* LaAuBGa2 [No. 119]: ML-r2SCAN imaginary part of the dielectric constant due to interband transitions at 0.75 eV 35
* CsCo(SeO4)2 [P-1]: ML-r²SCAN+U density 4.1 g/cm3
* KRbLaBiS4 [P212121]: ML-r²SCAN shifted to the HSE06 gap with spin–orbit coupling birefringence at 589 nm 0.3
* ordered Rb0.5Li0.5NpS2 [No. 63]: ML-r2SCAN spacing between the uppermost valence band and the next one of like spin 0.01 eV
* V3CoRu2 [No. 123]: ML-r2SCAN ΔHf (incl. SOC) -0.2 eV/atom
* AgCaThTe3 [P21/m]: ML-r²SCAN+rVV10 elastic constant C11 67 GPa
* Cu2RhAl [No. 216], neutral Al monovacancy: ML-r2SCAN change in net spin moment caused by a single vacancy 0.00 μB
* Sc5CN4 [No. 119]: ML-r2SCAN energy of cohesion 6.5 eV/atom